Machine-learning estimates, not calculations

When V2MoO8(010) [Cmm2] covered by MgGeP2(110) [I-42d] is calculated with ML-predicted r2SCAN+rVV10, the interfacial work of separation is 1.25 J/m².